# Machine-learning estimates for materials that may not exist (not first-principles results)

TlW/a-SiO2
functional: ML-DFT-r2SCAN
remark: a learned potential made the glass
unrelaxed work of separation: 0.2 J/m²

Nb3Cr/a-Al2O3
functional: ML-DFT-r2SCAN
remark: a learned potential made the glass
unrelaxed work of separation: 2.8 J/m²

V on amorphous SiO2
functional: ML-DFT-r2SCAN
remark: a learned potential made the glass
unrelaxed work of separation: 2.7 J/m²

crystalline MoV/a-HfSiO4
functional: ML-DFT-r2SCAN
remark: a learned potential made the glass
unrelaxed work of separation: 2.1 J/m²

Ba3Re on amorphous HfO2
functional: ML-DFT-r2SCAN
remark: a learned potential made the glass
unrelaxed work of separation: 2.4 J/m²

crystalline Au3Ta/a-HfO2, with 7 O/nm² at the interface
functional: ML-DFT-r2SCAN
remark: a learned potential made the glass
unrelaxed work of separation: 3.7 J/m²

crystalline Ti3AlN4/a-HfO2, with 4.5 O/nm² at the interface
functional: ML-DFT-r2SCAN
remark: a learned potential made the glass
unrelaxed work of separation: 5.2 J/m²

Ta3Mo on amorphous Al2O3
functional: ML-DFT-r2SCAN
remark: a learned potential made the glass
unrelaxed work of separation: 2.9 J/m²

crystalline Zr3TaC4/a-HfO2, with 2 O/nm² at the interface
functional: ML-DFT-r2SCAN
remark: a learned potential made the glass
unrelaxed work of separation: 3.3 J/m²

Ga3Ru/a-ZrO2
functional: ML-DFT-r2SCAN
remark: a learned potential made the glass
unrelaxed work of separation: 0.9 J/m²

Hf3Fe on amorphous Al2O3
functional: ML-DFT-r2SCAN
remark: a learned potential made the glass
unrelaxed work of separation: 3.6 J/m²

MnNb/a-Al2O3, with 2 O/nm² at the interface
functional: ML-DFT-r2SCAN
remark: a learned potential made the glass
unrelaxed work of separation: 2.5 J/m²